Machine-learning estimates for possibly hypothetical materials (not calculations)

Calculations on the Pb_Sb–Sb_Pb double antisite in orthorhombic Pb₂Sb (Pnma) (charge: 0) with ML-DFT (r2SCAN) yield a formation energy of a pair of neighbouring anti-site defects of 0.4 eV. With ML-r2SCAN+U, we obtain for the Mo_Y–Y_Mo double antisite in rhombohedral Y₃MoO₆ (R-3) (charge: 0) a formation energy of a pair of neighbouring anti-site defects of 1.1 eV. Calculations on the Pd_Zn–Zn_Pd double antisite in triclinic Y₄Zn₁₃AgPd₁₂N₉ (P1) (charge: 0) with ML-DFT (r2SCAN) yield a formation energy of a pair of neighbouring anti-site defects of 0.6 eV. With ML-DFT (r2SCAN), we obtain for the La_Ni–Ni_La double antisite in hexagonal LaNiP (P6₃/mmc) (charge: 0) a formation energy of a pair of neighbouring anti-site defects of 5.9 eV.